Estimated by a model fitted to DFT

At the surrogate r²SCAN+rVV10 level, Pbcn Mo2C(111) on Im-3m Mo(110) shows a work of separation W_sep of 4.83 J m⁻². At the surrogate r²SCAN+rVV10 level, the cubic Ir(110)/tetragonal Ca₄As₂O(101) interface (remark: this method failed a lab check: work of separation) shows a work of separation W_sep of 2.41 J m⁻². According to surrogate r²SCAN+rVV10, the tetragonal TiAlN₂(001) [rock salt (100)]/rhombohedral RbLuS₂(0001) interface (remark: this method failed a lab check: work of separation) has a work of separation W_sep of 0.22 J m⁻². According to surrogate r²SCAN+rVV10, the cubic YPt₃(111)/cubic TiN(100) interface has a work of separation W_sep of 2.19 J m⁻².